Calculated results with some random noise added

| Compound | Symmetry | System | Method | Remark | Result |
|---|---|---|---|---|---|
| MgO | Fm-3m | Zn migration by the vacancy mechanism, rock-salt, on Mg's site, paired with a vacancy of Mg, charge -2 | approximate r2SCAN meta-GGA | 1 of the search's elastic bands or relaxations gave no result, which could hide a lower path | 3D migration barrier 2.01 eV |
| zinc selenide | - | vacancy-mediated Si diffusion on the Zn sublattice, q=0 | approximate HSE06 hybrid DFT | - | 3D migration barrier 2.19 eV |
| AlAs | F-43m | B migration by the vacancy mechanism, zinc-blende, on Al's site, paired with a vacancy of Al, charge -3 | approximate r2SCAN meta-GGA | The lowest form's or the saddle's largest moves, in the smaller cell and then in HSE06, add up to over 0.8 Å, so HSE06's value is less sure | 3D migration barrier 2.61 eV |
| tetragonal strontium titanate | - | interstitial Ca (Ca_i) diffusion, q=+2 | approximate r2SCAN meta-GGA | - | 3D migration barrier 1.48 eV |
| α-quartz germanium dioxide | - | interstitial Ga (Ga_i) diffusion, q=+1 | approximate r2SCAN meta-GGA | The lowest form's or the saddle's largest moves, in the smaller cell and then in HSE06, add up to over 0.8 Å, so HSE06's value is less sure | migration energy along [0 0 1] 0.38 eV |
| tetragonal tin monoxide | - | interstitial Sb (Sb_i) diffusion, q=-1 | approximate r2SCAN meta-GGA | - | energy barrier for migration within the (0 0 1) plane 0.51 eV |
| rutile titanium dioxide | - | interstitial Cl (Cl_i) diffusion, q=-1 | approximate r2SCAN meta-GGA | r2SCAN's barrier changed by +0.42 eV from the smaller supercell to the larger, so it may not be converged in the cell's size; In r2SCAN another form that isn't compact lies up to 0.5 eV below the one that the barrier counts from | 3D migration barrier 1.42 eV |
| gallium nitride | - | interstitial Fe (Fe_i) diffusion, q=+1, unpaired electrons: 3 | approximate HSE06 hybrid DFT | - | energy barrier for migration within the (0 0 1) plane 1.04 eV |
| fluorite-type calcium fluoride | - | interstitial He (He_i) diffusion, q=0 | approximate r2SCAN meta-GGA | - | 3D migration barrier 1.3 eV |
| indium phosphide | - | interstitial Ta (Ta_i) diffusion, q=+4, unpaired electrons: 1 | approximate r2SCAN meta-GGA | - | 3D migration barrier 1.69 eV |
| Y2O3 | Ia-3 | Sb migration by the interstitial mechanism, bixbyite, charge -1 | approximate HSE06 hybrid DFT | - | 3D migration barrier 2.09 eV |
| Ti | P63/mmc | O migration by the interstitial mechanism, hcp | approximate r2SCAN meta-GGA | - | 3D migration barrier 2.15 eV |
| gallium phosphide | - | interstitial N (N_i) diffusion, q=-1 | approximate r2SCAN meta-GGA | - | 3D migration barrier 1.71 eV |
| Si | Fd-3m | Se migration by the vacancy mechanism, diamond-cubic, on Si's site, paired with a vacancy of Si, charge 0, unpaired electrons: 2 | approximate r2SCAN meta-GGA | If the spin changes on the way, to 0 unpaired electrons, the barrier in r2SCAN could be as low as 2.00 eV; If the spin changes on the way, to 0 unpaired electrons, the barrier in HSE06 could be as low as 2.01 eV | 3D migration barrier 1.92 eV |
| GaAs | F-43m | Ru migration by the interstitial mechanism, zinc-blende, charge +2 | approximate r2SCAN meta-GGA | At the highest saddle the closed shell isn't the lowest electronic state; If the spin changes on the way, to 2 unpaired electrons, the barrier in r2SCAN in the smaller cell could be as low as 1.29 eV; If the spin changes on the way, to 4 unpaired electrons, the barrier in r2SCAN in the smaller cell could be as low as 1.36 eV | 3D migration barrier 1.98 eV |
| θ-alumina | - | interstitial Zn (Zn_i) diffusion, q=0 | approximate r2SCAN meta-GGA | - | migration energy along [0 1 0] 1.21 eV |
| gallium antimonide | - | interstitial O (O_i) diffusion, q=0 | approximate r2SCAN meta-GGA | - | 3D migration barrier 1.36 eV |
| hexagonal boron nitride | - | vacancy-mediated S diffusion on the N sublattice, q=+2 | approximate HSE06 hybrid DFT | The guest and the vacancy have formal charges of one sign, so they may repel, and be kept together only by the definition; At the highest saddle the closed shell isn't the lowest electronic state | 3D migration barrier 5.39 eV |
| monoclinic zirconia | - | interstitial vanadium diffusion, q=+5 | approximate r2SCAN meta-GGA | - | migration energy along [1 0 1] 2.63 eV |
| bulk 2H-tungsten diselenide | - | vacancy-mediated S diffusion on the Se sublattice, q=0 | approximate r2SCAN meta-GGA | - | energy barrier for migration within the (0 0 1) plane 3.85 eV |
| 3C-silicon carbide | - | interstitial Co (Co_i) diffusion, q=0, unpaired electrons: 1 | approximate r2SCAN meta-GGA | - | 3D migration barrier 1.92 eV |
| YF3 | Pnma | Ti migration by the interstitial mechanism, orthorhombic, charge +2, unpaired electrons: 2 | approximate HSE06 hybrid DFT | - | migration energy along [0 1 0] 1.84 eV |
| rock salt zirconium nitride | - | vacancy-mediated Si diffusion on the Zr sublattice | approximate r2SCAN meta-GGA | The lowest form has the vacancy as far from the guest as the definition allows, so they may repel, and be kept together only by the definition | 3D migration barrier 2.87 eV |
| zinc blende boron arsenide | - | interstitial Ti (Ti_i) diffusion, q=0, unpaired electrons: 2 | approximate HSE06 hybrid DFT | - | 3D migration barrier 2.54 eV |